Output of a DFT surrogate for possibly hypothetical materials.

ML-DD-RSH-CAM predicts that V$_\text{O}$ in ordered In$_{1.5}$Al$_{0.5}$O$_3$ (space group Ia$\bar{3}$, no. 206) (remark: further charges may be stable) has a transition level above valence band (+1/0) of 3.65 eV.